Machine-learning estimates, not calculations

With ML-predicted r²SCAN+rVV10, we obtain for the Pm-3m Ni₃Si(110)/Pca2₁ HfO₂(110) interface (remark: this method failed a lab check: work of separation) a work of separation of 2.79 J/m2.